Ni(111) coating on V-terminated SrVO$_3$(001) by ML-r2SCAN+rVV10 (remark: this method failed a lab check) -> work of adhesion (limited to the metal's work of cohesion) 1.88 J/m2
Pt$_3$Sn(111) coating on Ti-terminated Ti$_2$AlN(0001) by ML-r2SCAN+rVV10 (remark: this method failed a lab check) -> work of adhesion (limited to the metal's work of cohesion) 3.35 J/m2
Cu(001) coating on Pd$_2$Si(11$\bar{2}$1) by ML-r2SCAN+rVV10 (remark: this method failed a lab check) -> work of adhesion (limited to the metal's work of cohesion) 3.08 J/m2
Cr(110) coating on YB$_6$(111) by ML-r2SCAN+rVV10 (remark: this method failed a lab check) -> work of adhesion (limited to the metal's work of cohesion) 3.07 J/m2
Mo(110) on Si-ended La2SiO5(010) (X1 oxyorthosilicate structure) by ML-r2SCAN+rVV10 (remark: this method failed a lab check) -> work of adhesion (limited to the metal's work of cohesion) 1.31 J/m2
Pt(111) coating on RhSi(110) by ML-r2SCAN+rVV10 (remark: this method failed a lab check) -> work of adhesion (limited to the metal's work of cohesion) 3.81 J/m2
CuZn(110) on Li3PO4(010) (lithiophosphate structure) by ML-r2SCAN+rVV10 (remark: this method failed a lab check) -> work of adhesion (limited to the metal's work of cohesion) 0.467 J/m2
Ir(001) coating on Sr-terminated SrVO$_3$(001) by ML-r2SCAN+rVV10 (remark: this method failed a lab check) -> work of adhesion (limited to the metal's work of cohesion) 1.58 J/m2
Sb(0001) on CaF2(111) (fluorite structure) by ML-r2SCAN+rVV10 (remark: this method failed a lab check) -> work of adhesion (limited to the metal's work of cohesion) 0.215 J/m2
TiN(001) coating on SnO$_2$(110) by ML-r2SCAN+rVV10 (remark: this method failed a lab check) -> work of adhesion (limited to the metal's work of cohesion) 1.80 J/m2
Pb(001) coating on CeO$_2$(110) by ML-r2SCAN+rVV10 (remark: this method failed a lab check) -> work of adhesion (limited to the metal's work of cohesion) 0.75 J/m2
TiAl(101) coating on Al-terminated Nb$_2$AlC(0001) by ML-r2SCAN+rVV10 (remark: this method failed a lab check) -> work of adhesion (limited to the metal's work of cohesion) 3.31 J/m2
Fe(110) on Ga2O3(100) (β-gallia structure) by ML-r2SCAN+rVV10 (remark: this method failed a lab check) -> work of adhesion (limited to the metal's work of cohesion) 1.27 J/m2
Rh(111) coating on Mo$_2$B(101) by ML-r2SCAN+rVV10 (remark: this method failed a lab check) -> work of adhesion (limited to the metal's work of cohesion) 5.2 J/m2
Bi(0001) coating on layered boron nitride-structured BN(0001) by ML-r2SCAN+rVV10 (remark: this method failed a lab check) -> work of adhesion (limited to the metal's work of cohesion) 0.264 J/m2
Cu$_3$Au(111) coating on Mo$_2$N(100) by ML-r2SCAN+rVV10 (remark: this method failed a lab check) -> work of adhesion (limited to the metal's work of cohesion) 2.98 J/m2
Ni(111) on BaF2(111) (fluorite structure) by ML-r2SCAN+rVV10 (remark: this method failed a lab check) -> work of adhesion (limited to the metal's work of cohesion) 0.59 J/m2
Pt(001) coating on Ta-terminated ε-TaN-structured TaN(0001) by ML-r2SCAN+rVV10 (remark: this method failed a lab check) -> work of adhesion (limited to the metal's work of cohesion) 4.84 J/m2
TiN(001) coating on Pt$_2$Si(101) by ML-r2SCAN+rVV10 (remark: this method failed a lab check) -> work of adhesion (limited to the metal's work of cohesion) 1.84 J/m2
Ir(001) coating on Ti-terminated Ti$_2$AlN(0001) by ML-r2SCAN+rVV10 (remark: this method failed a lab check) -> work of adhesion (limited to the metal's work of cohesion) 6.3 J/m2
Ag(111) coating on MoC(10$\bar{1}$1) by ML-r2SCAN+rVV10 (remark: this method failed a lab check) -> work of adhesion (limited to the metal's work of cohesion) 2.33 J/m2
Ta(110) coating on SnO2-terminated BaSnO$_3$(001) by ML-r2SCAN+rVV10 (remark: this method failed a lab check) -> work of adhesion (limited to the metal's work of cohesion) 3.24 J/m2
Re(0001) on Bi2O3(010) (bismite structure) by ML-r2SCAN+rVV10 (remark: this method failed a lab check) -> work of adhesion (limited to the metal's work of cohesion) 1.23 J/m2
Au(111) coating on Al-terminated Ti$_2$AlC(0001) by ML-r2SCAN+rVV10 (remark: this method failed a lab check) -> work of adhesion (limited to the metal's work of cohesion) 2.49 J/m2
Ru(0001) on CdF2(110) (fluorite structure) by ML-r2SCAN+rVV10 (remark: this method failed a lab check) -> work of adhesion (limited to the metal's work of cohesion) 1.28 J/m2
Pb(111) coating on BeAl$_2$O$_4$(101) by ML-r2SCAN+rVV10 (remark: this method failed a lab check) -> work of adhesion (limited to the metal's work of cohesion) 0.55 J/m2
Cr(110) on NaCl(110) (rock salt structure) by ML-r2SCAN+rVV10 (remark: this method failed a lab check) -> work of adhesion (limited to the metal's work of cohesion) 0.75 J/m2
W(110) on La2O3(0001) (A-type sesquioxide structure) by ML-r2SCAN+rVV10 (remark: this method failed a lab check) -> work of adhesion (limited to the metal's work of cohesion) 1.63 J/m2
Pd(111) coating on Ti$_2$N(111) by ML-r2SCAN+rVV10 (remark: this method failed a lab check) -> work of adhesion (limited to the metal's work of cohesion) 3.88 J/m2
Tl(0001) coating on VC(001) by ML-r2SCAN+rVV10 (remark: this method failed a lab check) -> work of adhesion (limited to the metal's work of cohesion) 0.97 J/m2
Nb(110) coating on YTaO$_4$(010) by ML-r2SCAN+rVV10 (remark: this method failed a lab check) -> work of adhesion (limited to the metal's work of cohesion) 1.58 J/m2